Estimates, from a fitted model

# ML-estimated highest phonon frequency [wavenumbers]; ML-estimated volume per atom [Å³]; ML-estimated thermal conductivity [W/mK]; ML-estimated enthalpy of formation ΔH_f [eV/atom]; ML-estimated Debye θ [kelvin]
Na2PbF6: 528, 14.1, 2.17, -2.51, 250
Ba2SN2: 1324, 24, 1.68, -1.27, 220
NaPrSi3S2O14: 1256, 13.0, 2.22, -2.59, 480
PbBr4 (#15): 226, 36, 0.55, -0.55, 100
F10Na2Rb2TmYb: 544, 16.5, 1.60, -3.68, 290
NaCdSiO3F: 1035, 12.9, 2.12, -2.56, 400
CrBaS4: 504, 25, 1.49, -1.20, 220
KIn3: 163, 31, 4.81, -0.23, 170
V0.02Y0.98H1.96O0.02: 1192, 11.8, 27.2, -0.77, 480
Cu2SnHgBi6O13: 682, 15.2, 0.97, -1.21, 250
Pd0.98Ge0.02: 216, 14.9, 56, -0.04, 270
Mg2Si0.75Ge0.25: 285, 21, 4.02, -0.27, 550
Mg0.4La1.6C3.025 (#220): 1426, 16.6, 3.60, -0.29, 350
Sc4Y2O9 (#55): 692, 12.2, 5.7, -3.93, 620
Sr2TaCoO6: 854, 12.1, 3.53, -2.88, 480
BaNb3S6: 429, 21, 2.05, -1.53, 310
Gd1.3La0.7O3: 587, 15.7, 2.08, -3.77, 370
Ta4AgAu: 205, 17.6, 19.3, -0.01, 250
La2Er2AgBiS8: 343, 23, 0.65, -1.75, 250
CaIr0.63Rh0.37O3: 679, 11.3, 3.18, -1.97, 400
CoPdBr6: 261, 28, 1.20, -0.50, 150
Fe2As2O7: 935, 12.2, 3.82, -1.52, 420
ZnCrO2 (#166): 616, 10.9, 6.6, -1.90, 480
CsCd2Br5: 212, 33, 0.457, -1.33, 130
CrAs2: 319, 16.1, 6.4, -0.22, 430
KNi2I3O13: 861, 14.7, 2.31, -0.66, 280
Fe2W3O12: 1004, 15.7, 3.64, -2.00, 320
Zn3Cr2Si6O18: 1089, 11.3, 3.71, -2.72, 600
GaLu3O6: 690, 12.8, 5.1, -3.51, 400
La2Sn6Ir: 190, 26, 10.0, -0.67, 220
NaRu0.85Fe0.15C2: 1580, 14.9, 6.4, 0.13, 350
NdBi3B4O12: 1274, 12.7, 1.38, -2.29, 330